Estimates, from a fitted model

Columns: ML-estimated hardness [GPa]; ML-estimated formation enthalpy per atom [eV/atom]; ML-estimated compression modulus [GPa]; ML-estimated volume per atom V₀ [Å³ per atom]; ML-estimated highest zone-centre phonon frequency [wavenumbers]
Bi2Sb3Se9 | 0.92 -0.23 33.4 27.4 230
LuSi6Ni3 | 10.9 -0.51 147 14.17 410
CdS0.95O0.05 | 1.29 -0.78 62 24.5 340
LaSiRh3 | 4.73 -0.85 143 16.78 340
MnSi2 [P6_422] | 12.0 -0.27 155 12.11 470
Hf0.85Zr0.15B2 | 20.1 -1.09 253 9.96 820
K7Cu36Te22 | 1.22 -0.32 42.2 21.9 200
TaRu3 | 4.07 -0.22 277 14.53 200
W0.8Mo0.2Al2 | 7.4 -0.18 165 15.03 420
Ta2GeC | 5.7 -0.54 243 13.87 630
Mg0.8Ni0.2SiN2Yb0.02O0.03 | 18.3 -1.30 171 10.89 1000
BaY2S4 | 3.13 -2.46 65 25.4 330
TaB3 | 28.8 -0.58 276 8.83 920
AlIrRuBr [F-43m] | 5.0 -0.54 94 17.26 360
Er2Pb2O7 | 9.8 -2.35 167 13.42 680
PtWCo2 | 5.6 -0.17 288 12.86 240
Zn(AlSi)2 | 5.6 -0.06 78 18.26 380
BrPd | 0.92 -0.36 32.1 22.7 240
Zr0.17Ta0.83B2 | 26.4 -0.74 305 9.06 830
La3Zn6P7 | 4.19 -0.87 72 20.7 330
Cu8SnS6 | 1.80 -0.31 72 16.79 360
Mn2.15W0.15Ir4.85P2 [P4/mbm] | 7.4 -0.46 237 13.68 400
NbFeZr | 7.8 -0.18 151 17.09 280
AlInGa3Sb5 | 3.72 -0.22 55 29.5 320